Values estimated by a neural network for real and hypothetical materials

When crystalline RuN on amorphous ZrO2 is calculated with ML-DFT-r2SCAN (remark: a learned potential made the glass), the rigid work of separation is 1.90 J m⁻².
When an Y₃Ag gate electrode on a-HfO₂ is calculated with ML-DFT-r2SCAN (remark: a learned potential made the glass), the rigid work of separation is 3.73 J m⁻².
When a crystalline Mo₃TaC₄ gate electrode on a-HfO₂, with 7 interfacial O atoms per nm² is calculated with ML-DFT-r2SCAN (remark: a learned potential made the glass), the rigid work of separation is 2.65 J m⁻².
We ran ML-DFT-r2SCAN on Ni3Bi on amorphous Al2O3 (remark: a learned potential made the glass) and found that its rigid work of separation is 0.21 J m⁻².
We ran ML-DFT-r2SCAN on crystalline Au3Ni on amorphous ZrO2 (remark: a learned potential made the glass) and found that its rigid work of separation is 0.80 J m⁻².
When a crystalline Ta₃Be gate electrode on a-SiO₂ is calculated with ML-DFT-r2SCAN (remark: a learned potential made the glass), the rigid work of separation is 2.77 J m⁻².
We ran ML-DFT-r2SCAN on a Nb₃Re gate electrode on a-HfO₂ (remark: a learned potential made the glass) and found that its rigid work of separation is 3.10 J m⁻².
When Ti3Ca on amorphous HfSiO4 with 7 O/nm² between them is calculated with ML-DFT-r2SCAN (remark: a learned potential made the glass), the rigid work of separation is 2.17 J m⁻².
When a Nb₃Cu gate electrode on a-HfO₂ is calculated with ML-DFT-r2SCAN (remark: a learned potential made the glass), the rigid work of separation is 2.58 J m⁻².
We ran ML-DFT-r2SCAN on a crystalline Ru₃Zr gate electrode on a-Al₂O₃, with 2 interfacial O atoms per nm² (remark: a learned potential made the glass) and found that its rigid work of separation is 2.97 J m⁻².
When an Os₃Re gate electrode on a-SiO₂ is calculated with ML-DFT-r2SCAN (remark: a learned potential made the glass), the rigid work of separation is 0.96 J m⁻².
We ran ML-DFT-r2SCAN on crystalline Ti3ZrN4 on amorphous ZrO2 with 2 O/nm² between them (remark: a learned potential made the glass) and found that its rigid work of separation is 3.68 J m⁻².
We ran ML-DFT-r2SCAN on a Fe₃Sr gate electrode on a-Al₂O₃, with 4.5 interfacial O atoms per nm² (remark: a learned potential made the glass) and found that its rigid work of separation is 2.19 J m⁻².
We ran ML-DFT-r2SCAN on crystalline MoScN2 on amorphous Al2O3 with 4.5 O/nm² between them (remark: a learned potential made the glass) and found that its rigid work of separation is 3.75 J m⁻².
When a crystalline HfZrN₂ gate electrode on a-ZrO₂, with 4.5 interfacial O atoms per nm² is calculated with ML-DFT-r2SCAN (remark: a learned potential made the glass), the rigid work of separation is 5.25 J m⁻².
When a La₃Ta gate electrode on a-HfO₂ is calculated with ML-DFT-r2SCAN (remark: a learned potential made the glass), the rigid work of separation is 3.08 J m⁻².
We ran ML-DFT-r2SCAN on a crystalline SrPd gate electrode on a-SiO₂ (remark: a learned potential made the glass) and found that its rigid work of separation is 2.18 J m⁻².
We ran ML-DFT-r2SCAN on a crystalline Pb₃In gate electrode on a-Al₂O₃ (remark: a learned potential made the glass) and found that its rigid work of separation is 0.30 J m⁻².
When a Mn₃Au gate electrode on a-Al₂O₃, with 4.5 interfacial O atoms per nm² is calculated with ML-DFT-r2SCAN (remark: a learned potential made the glass), the rigid work of separation is 1.96 J m⁻².
When a crystalline BeTl gate electrode on a-ZrO₂, with 4.5 interfacial O atoms per nm² is calculated with ML-DFT-r2SCAN (remark: a learned potential made the glass), the rigid work of separation is 3.41 J m⁻².
When Ag3Cd on amorphous Al2O3 is calculated with ML-DFT-r2SCAN (remark: a learned potential made the glass), the rigid work of separation is 0.60 J m⁻².
When a crystalline Nb₃Pd gate electrode on a-Al₂O₃ is calculated with ML-DFT-r2SCAN (remark: a learned potential made the glass), the rigid work of separation is 2.85 J m⁻².
We ran ML-DFT-r2SCAN on W3Tl on amorphous HfO2 (remark: a learned potential made the glass) and found that its rigid work of separation is 0.83 J m⁻².
When an Ir₃La gate electrode on a-ZrO₂, with 7 interfacial O atoms per nm² is calculated with ML-DFT-r2SCAN (remark: a learned potential made the glass), the rigid work of separation is 3.23 J m⁻².